Estimates for ideal, clean interfaces

{"compound": "cubic LaH2(110) on an orthorhombic Bi2TeO5(100) substrate", "method": "ML-predicted r²SCAN+rVV10", "remark": "this method failed a lab check: work of separation", "work of separation [J/m²]": 0.96}
{"compound": "cubic Mo3Si(111) on a hexagonal Sc5Si3(0001) substrate", "method": "ML-predicted r²SCAN+rVV10", "work of separation [J/m²]": 3.53}
{"compound": "hexagonal Ti3SiC2(0001) on a cubic LaPd3(111) substrate", "method": "ML-predicted r²SCAN+rVV10", "work of separation [J/m²]": 3.86}
{"compound": "tetragonal SnF4(001) on a cubic MgSe2(100) substrate", "method": "ML-predicted r²SCAN+rVV10", "work of separation [J/m²]": 0.26}
{"compound": "orthorhombic LaCrO3(110) on a rhombohedral ZnPdF6(01-12) substrate", "method": "ML-predicted r²SCAN+rVV10", "work of separation [J/m²]": 1.38}
{"compound": "tetragonal SrGa4(101) on a rhombohedral SnSb2Te4(0001) substrate", "method": "ML-predicted r²SCAN+rVV10", "remark": "this method failed a lab check: work of separation", "work of separation [J/m²]": 0.81}
{"compound": "trigonal Ta2C(01-11) on an orthorhombic Mo2C(101) substrate", "method": "ML-predicted r²SCAN+rVV10", "work of separation [J/m²]": 4.31}
{"compound": "R-3 SbI3(0001) on Pnma GeS(100)", "method": "ML-predicted r²SCAN+rVV10", "work of separation [J/m²]": 0.29}
{"compound": "tetragonal LaSF(001) on a TiO2(110) [P4_2/mnm] substrate", "method": "ML-predicted r²SCAN+rVV10", "work of separation [J/m²]": 0.51}
{"compound": "Pm-3m NdZn(110) on P63mc BeO(10-10)", "method": "ML-predicted r²SCAN+rVV10", "remark": "this method failed a lab check: work of separation", "work of separation [J/m²]": 1}
{"compound": "SiO2(101) [P4_12_12] on a rhombohedral ZnPtF6(12-32) substrate", "method": "ML-predicted r²SCAN+rVV10", "work of separation [J/m²]": 1.86}
{"compound": "orthorhombic ZrSi2(021) on a hexagonal NbGe2(10-11) substrate", "method": "ML-predicted r²SCAN+rVV10", "work of separation [J/m²]": 2.61}